1. hexagonal Ca2Hf3Sn3 (P6_3/mcm): ML-r²SCAN+rVV10 bulk modulus 77 GPa
2. amorphous germanium-arsenic-tellurium-selenium (17 at.% Ge, 9 at.% As, 64 at.% Te and 10 at.% Se): ML-r²SCAN+D3 (remark: a learned potential made the glass) formation energy 0.06 eV/atom